Surrogate-model predictions

Within ML-r2SCAN+rVV10, P-3m1 Sm2O2S(0001) on Pmn21 Ag3PS4(100) is found to have a work per unit area to separate the interface into two free surfaces of 0.55 J/m².
Within ML-r2SCAN+rVV10, Fm-3m VN(100) on P-6m2 MoC(11-20) is found to have a work per unit area to separate the interface into two free surfaces of 3.39 J/m².
the ZrSi2(010)/YNi2(111) interface was studied in ML-r2SCAN+rVV10, where its work per unit area to separate the interface into two free surfaces equals 3.78 J/m².
Within ML-r2SCAN+rVV10, the ZnSiAs2(110)/InGaP2(100) [zincblende (110)] interface is found to have a work per unit area to separate the interface into two free surfaces of 1.8 J/m².
the ErSb(100)/Ti5Al2C3(0001) interface was studied in ML-r2SCAN+rVV10, where its work per unit area to separate the interface into two free surfaces equals 2.5 J/m².
the PdGe(101)/PtSi(100) interface was studied in ML-r2SCAN+rVV10, where its work per unit area to separate the interface into two free surfaces equals 2.48 J/m².
Within ML-r2SCAN+rVV10, Pnma MoGe2(101) on R3m GeTe(11-20) (remark: this method failed a lab check: work of separation) is found to have a work per unit area to separate the interface into two free surfaces of 1.49 J/m².
the Nb3B4(001)/LaNbO4(010) interface was studied in ML-r2SCAN+rVV10 (remark: this method failed a lab check: work of separation), where its work per unit area to separate the interface into two free surfaces equals 1.58 J/m².
Pm-3m PdCu3(111) on P63/mmc Ti2AlC(0001) was studied in ML-r2SCAN+rVV10, where its work per unit area to separate the interface into two free surfaces equals 4.38 J/m².
Within ML-r2SCAN+rVV10, CuAu(101) on GeO2(101) (rutile structure) (remark: this method failed a lab check: a work of adhesion's change between two substrates) is found to have a reversible work per unit area to separate the interface into two free surfaces of 1.04 J/m².
Within ML-r2SCAN+rVV10, the NdMg2(110)/TlBiS2(10-14) interface (remark: this method failed a lab check: work of separation) is found to have a work per unit area to separate the interface into two free surfaces of 1.99 J/m².
Within ML-r2SCAN+rVV10, Pd(001) bonded to NbB(111) (CrB structure) (remark: this method has passed no lab check, and failed one on pairs that react) is found to have a reversible work per unit area to separate the interface into two free surfaces of 4.8 J/m².
Within ML-r2SCAN+rVV10, P63/mcm Ta5N6(10-10) on P63/mmc Ti(10-11) is found to have a work per unit area to separate the interface into two free surfaces of 5.53 J/m².
Within ML-r2SCAN+rVV10, the BiF3(010)/hexagonal BN(0001) interface is found to have a work per unit area to separate the interface into two free surfaces of 0.28 J/m².
the Pd3Te2(010)/tetragonal MoO2(001) interface was studied in ML-r2SCAN+rVV10, where its work per unit area to separate the interface into two free surfaces equals 1.32 J/m².
Within ML-r2SCAN+rVV10, the Ir(100)/V5Si3(110) interface is found to have a work per unit area to separate the interface into two free surfaces of 6.13 J/m².